ML-r2SCAN+rVV10 gives P6/mmm ThNi2(10-10) on P63/mmc GaSe(0001), fit 2 (remark: this method failed a lab check) a work of interfacial separation of 1.44 J m-2. ML-r2SCAN+rVV10 with HSE06 band edges gives P63mc BeO(10-10) on P42/mnm SnO2(100) a barrier height for holes going from BeO to SnO<sub>2</sub> of 0.26 eV.